## orthorhombic CaCo₅Zn₂ (space group Immm, no. 71)
ML-r²SCAN results
Pugh's ratio B/G: 2.28